Machine-learning estimates, not calculations

* hexagonal Ru(10-11) deposited on orthorhombic Fe3Al2Si4(010): estimated r2SCAN+rVV10 separation work 4.6 J/m^2
* F-43m ScPtSb(110) on Pnma SnS(100): estimated r2SCAN+rVV10 separation work 0.99 J/m^2
* tetragonal In(101) deposited on trigonal Ni2In3(0001): estimated r2SCAN+rVV10 separation work 1.6 J/m^2
* Pm-3m TmMg(100) on Fm-3m LaSb(100): estimated r2SCAN+rVV10 separation work 1.61 J/m^2
* Ga(010)/Fe2P-type Pd2Si(0001) interface: estimated r2SCAN+rVV10 (remark: this method has passed no lab check, and failed one on pairs that react) ideal work of separation (W_sep) 2.48 J/m^2
* hexagonal Zr5Si3(10-11) deposited on rhombohedral RbSmS2(10-14): estimated r2SCAN+rVV10 (remark: this method failed a lab check: work of separation) separation work 1.56 J/m^2
* hexagonal MgB2(10-11) deposited on rhombohedral BaGeF6(01-12): estimated r2SCAN+rVV10 (remark: this method failed a lab check: work of separation) separation work 0.83 J/m^2
* cubic GeTe(110) deposited on tetragonal Ca2ZnN2(001): estimated r2SCAN+rVV10 separation work 0.57 J/m^2
* orthorhombic Pb2OClF(010) deposited on cubic Ge(110): estimated r2SCAN+rVV10 separation work 0.63 J/m^2
* hexagonal Nb3Se4(11-20) deposited on cubic Ir2P(111): estimated r2SCAN+rVV10 separation work 1.5 J/m^2
* Cmcm Ca3VN3(010) on R-3m B(10-11): estimated r2SCAN+rVV10 separation work 2.25 J/m^2
* R-3m PdCoO2(01-15) on P4/mbm YB4(100): estimated r2SCAN+rVV10 separation work 2.99 J/m^2
* cubic Ni(100) deposited on tetragonal Y2Ge2O7(001): estimated r2SCAN+rVV10 (remark: this method failed a lab check: work of separation) separation work 1.21 J/m^2
* rhombohedral Pt2Te3(0001) deposited on cubic Cr(100): estimated r2SCAN+rVV10 separation work 1.43 J/m^2
* tetragonal TaAs(103) deposited on rhombohedral NaYS2(10-11): estimated r2SCAN+rVV10 (remark: this method failed a lab check: work of separation) separation work 0.72 J/m^2
* rhombohedral RbNdO2(10-14) deposited on monoclinic La2SiO5(100): estimated r2SCAN+rVV10 separation work 1.17 J/m^2